Machine-learning estimates, not calculations

2H-WS2 in P63/mmc, C on W's site next to Sn on W's site by ML-predicted HSE06 hybrid DFT (remark: shallow levels aren't counted) => transition level above valence band (-1/-2) 0.63 eV
ZnTe (zinc telluride) in F-43m, cubic, Ta_i migration, zinc-blende, net charge 0 by ML-r2SCAN meta-GGA => migration barrier 1.41 eV
monoclinic HfO2 in P21/c, Re on Hf's site next to Sr on Hf's site by estimated HSE06 hybrid DFT (remark: shallow levels aren't counted) => transition level above valence band (-2/-3) 5.3 eV
monoclinic zirconium(IV) oxide, complex formed by Ni at an interstitial site and Ni at an interstitial site by ML-estimated HSE06 hybrid DFT => binding energy (positive if they attract) (between neutral defects) 0.51 eV
BAs (boron monoarsenide) in F-43m, cubic, H_i migration, zinc-blende, singly positive by estimated HSE06 hybrid DFT => migration barrier 0.64 eV
Ga2O3 (gallium sesquioxide) in C2/m, monoclinic, Si_i migration, β-phase, doubly positive by ML-predicted r2SCAN meta-GGA => migration barrier 1.01 eV
HfSiO4 (hafnium(IV) silicate) in I41/amd, tetragonal, complex formed by F at an interstitial site and a substitutional Mg impurity at the Si site by ML-HSE06 hybrid DFT (remark: shallow levels aren't counted) => transition level above valence band (-2/-3) 2.87 eV
cubic ceric oxide, complex formed by a substitutional Mg impurity at the Ce site and a substitutional Ca impurity at the Ce site by estimated HSE06 hybrid DFT (remark: shallow levels aren't counted) => transition level above valence band (-1/-2) 1.19 eV
4H-carborundum, complex formed by a substitutional vanadium impurity at the C site and a substitutional Te impurity at the C site by surrogate HSE06 hybrid DFT (remark: shallow levels aren't counted) => transition level below conduction band (+3/+2) 1.99 eV
alpha-quartz SiO2 in P3221, Al on Si's site next to interstitial N by ML-HSE06 hybrid DFT => binding energy (positive if they attract) (Al_Si(0) + N_i(+1) → Al_Si–N_i(+1)) 2.28 eV
wurtzite gallium mononitride in P63mc, hexagonal, complex formed by H at an interstitial site and a native Ga interstitial by ML-estimated HSE06 hybrid DFT => binding energy (positive if they attract) (between neutral defects) 2.5 eV
hexagonal lanthanum sesquioxide, complex formed by a substitutional C impurity at the O site and a substitutional Be impurity at the La site by estimated HSE06 hybrid DFT => binding energy (positive if they attract) (between neutral defects) 3.61 eV
InP (indium monophosphide) in F-43m, cubic, Sc_i migration, zinc-blende, singly positive by estimated HSE06 hybrid DFT => migration barrier 1.19 eV
YOF (yttrium oxide fluoride) in R-3m, rhombohedral, vacancy-assisted diffusion of substitutional Ca on Y sites, rhombohedral, net charge -4 by ML-predicted r2SCAN meta-GGA => migration barrier 2.88 eV
wurtzite aluminium nitride, complex formed by an Al monovacancy and a substitutional Br impurity at the N site by ML-predicted HSE06 hybrid DFT => binding energy (positive if they attract) (Br_N(+2) + v_Al(-1) → Br_N–v_Al(+1)) 3.89 eV
zinc-blende gallium(III) antimonide, complex formed by a substitutional Cl impurity at the Sb site and a substitutional Al impurity at the Ga site by estimated HSE06 hybrid DFT (remark: shallow levels aren't counted) => transition level above valence band (+1/0) 0.33 eV